| crystal | symmetry | case | functional | remark | result |
|---|---|---|---|---|---|
| spinel Hf3N4 | - | Hf-site vacancy | ML-r2SCAN with HSE06 band edges | further charges may be stable | ε(0/-1) − Ev 0.87 eV |
| As2Ca3S | Pnma, no. 62 | - | ML-r²SCAN | - | room-temperature resistivity 75 μΩ cm |
| Mo2SiTc(10-11) | P-6m2, no. 187 | - | ML-r²SCAN | - | γ_surf 2.65 J m⁻² |
| AsHfRbS | P1, no. 1 | - | ML-HSE06, on the structure from r2SCAN+rVV10 | - | ion-clamped dielectric constant from the HSE06 hybrid functional 6.92 |
| O4TiV | Pm, no. 6 | - | ML-r2SCAN+U and HSE06 | - | high-frequency dielectric constant 5.42 |
| IrNaO6Sm2 | P21/c, no. 14 | - | ML-r²SCAN | - | average electron effective mass 10.3 m0 |
| amorphous (Al2O3)0.439(SiO2)0.388(HfO2)0.173 | - | - | ML-r2SCAN+rVV10 | a learned potential made the glass | volumetric mass density 3.80 g/cm³ |
| RbFe3O5 | P42/mmc | - | ML-r2SCAN+U | - | formation energy -1.70 eV atom⁻¹ |
| Pd(111) on a W5Si3(101) (W5Si3 type) substrate | - | - | ML-r2SCAN+rVV10 | this method failed a lab check | work of separation W_sep 4.51 J m⁻² |
| CdC6H9N9·3H2O | Cc, no. 9 | - | ML-HSE06 | - | estimated E_gap 6.09 eV |
| MgO4W | Cmce, no. 64 | - | ML-r²SCAN | - | high-frequency dielectric constant 3.14 |
| CaIr2MgO6 | R-3c, no. 167 | - | ML-HSE06 | - | estimated E_gap 0.14 eV |